Task: estimate the ML-r²SCAN result for Ga25Cu6Pd6Rh3 in P-3m1, No. 164 (remark: probably metallic, and in good metals electrons carry most of the heat).
Answer: minimum lattice thermal conductivity 0.759 W/(m K)

Task: estimate the ML-r²SCAN result for Pd4MnC4 in P-43m, No. 215.
Answer: net magnetic moment 0.000 μB/atom

Task: estimate the ML-r2SCAN+rVV10 result for TeCl2 in P-3m1, No. 164.
Answer: density 3.63 g/cm³

Q: What does ML-r²SCAN give for NaBiCu2F8 in I422?
A: The minimum lattice thermal conductivity is 0.91 W/(m K).